Estimated by a model fitted to DFT

| Crystal | Theory | Remark | Ideal work of separation [J/m^2] |
|---|---|---|---|
| Fm-3m Ag(110) on P-6m2 WN(10-10) | ML-estimated r2SCAN+rVV10 | - | 1.37 |
| VB(001) (Cmcm)/Ru₅Si₃(010) (Pbam) | ML-estimated r2SCAN+rVV10 | - | 5.68 |
| P21/c Co2Al9(001) on P42/mnm RuO2(110) | ML-estimated r2SCAN+rVV10 | - | 3.63 |
| Cr(110) on a HfC(110) substrate | ML-estimated r2SCAN+rVV10 | this method has passed no lab check, and failed one on pairs that react | 4.77 |
| Al(111) (Fm3̄m)/Bi₂OS₂(001) (P4/nmm) | ML-estimated r2SCAN+rVV10 | this method failed a lab check: work of separation | 0.61 |
| P63/mmc Dy(0001) on P6/mmm YB2(10-11) | ML-estimated r2SCAN+rVV10 | - | 2.62 |
| R3m Sb2TeSe2(0001) on Fm-3m PbS(100) | ML-estimated r2SCAN+rVV10 | - | 0.32 |
| Pm-3m ErMg(110) on P63/mmc Ta3AlC2(0001) | ML-estimated r2SCAN+rVV10 | - | 3.38 |
| Ta(110) (Im3̄m)/HfSiO₄(110) (I4₁/amd) | ML-estimated r2SCAN+rVV10 | this method failed a lab check: work of separation | 1.88 |
| Ir₃Ge₇(110) (Im3̄m)/BiSe₂(100) (C2/m) | ML-estimated r2SCAN+rVV10 | this method failed a lab check: work of separation | 1.52 |
| Al(001) on a CaWO₄(112) substrate | ML-estimated r2SCAN+rVV10 | this method failed a lab check: a work of adhesion's change between two substrates | 0.62 |
| Ba₃SnO(100) (Pm3̄m)/LaN(100) (Fm3̄m) | ML-estimated r2SCAN+rVV10 | this method failed a lab check: work of separation | 1.2 |